ML-DD-RSH-CAM with spin-orbit coupling gives TlCrO2Br2 (P2_1/c) an estimated E_g of 2.27 eV.